Approximate values: calculated results with some random noise added.

Entry for V_C-V_C in zinc-blende SiC: approximate HSE pairing energy (EF at the CBM, energy released on pairing) = 1.1 eV.
The short answer is that the approximate r²SCAN pairing energy (N_O (q = +2) + Ti_Hf (q = 0) → (N_O-Ti_Hf) (q = +2), energy released on pairing) for N on O's site next to Ti on Hf's site in HfSiO4 (I41/amd) is 0.61 eV.
What does approximate HSE give for the pairing energy (F_O (q = +1) + Si_Sc (q = +1) → (F_O-Si_Sc) (q = +2), energy released on pairing) of F on O's site next to Si on Sc's site in cubic Sc2O3 (Ia-3)? -0.1 eV.
We report the approximate HSE pairing energy (In_Si (q = -1) + O_i (q = 0) → (In_Si-O_i) (q = -1), energy released on pairing) for In_Si-O_i in diamond cubic Si (Fd-3m) as about 0.03 eV.
The pairing energy (EF at the VBM, energy released on pairing) obtained with approximate HSE for C_Ge-V_Ge in Ge-I is -0.10 eV.
We report the approximate HSE pairing energy (EF at the VBM, energy released on pairing) for H_i-O_i in beta-Si3N4 (P63/m) as 0.22 eV.
The value we adopt for the approximate HSE pairing energy (EF at the CBM, energy released on pairing) of Sn_In-V_In in zinc-blende InP (remark: Sn_In–v_In can rearrange into a lower defect; v_In can rearrange into a lower defect) is 1.25 eV.
The approximate r²SCAN data give the pairing energy (Ta_Hf (q = +1) + V_Zr (q = -4) → (Ta_Hf-V_Zr) (q = -3), energy released on pairing) for Ta_Hf-V_Zr in HfZrO4 (Pc, atomically ordered alloy) (remark: Ta_Hf–v_Zr can rearrange into a lower defect; v_Zr can rearrange into a lower defect) as about 0.76 eV.
The table lists the approximate HSE pairing energy (Au_Si (q = -1) + vanadium_i (q = +1) → (Au_Si-vanadium_i) (q = 0), energy released on pairing) for a defect pair of an Au substitutional and vanadium at an interstitial site in diamond cubic Si as 1.36 eV.
Within the approximate HSE approximation, the pairing energy (Ge_La (q = -1) + H_i (q = -1) → (Ge_La-H_i) (q = -2), energy released on pairing) for Ge on La's site next to interstitial H in hexagonal La2O3 (P-3m1) (remark: the host may rearrange around Ge_La–H_i(-2)) takes the value 0.40 eV.
The predicted pairing energy (La_Hf (q = -1) + Sr_Hf (q = 0) → (La_Hf-Sr_Hf) (q = -1), energy released on pairing) for La on Hf's site next to Sr on Hf's site in HfO2 (Pca21), using approximate HSE, is about 0.2 eV.
